Surrogate-model predictions

ML-r2SCAN+rVV10 gives a monoclinic MgV2O6 (001)/tetragonal ZnF2 (100) stack an ideal work of separation of 0.82 J/m2.